Estimates for ideal, clean interfaces

[surrogate r2SCAN+rVV10] IrO₂(110) [P4₂/mnm]/HoRh(100) [Pm3̄m] junction: work of separation = 4.98 J/m²
[surrogate r2SCAN+rVV10] Pt₃Te₄(0001) [R3̄m]/PtP₂(100) [Pa3̄] junction (remark: this method failed a lab check: work of separation): work of separation = 0.81 J/m²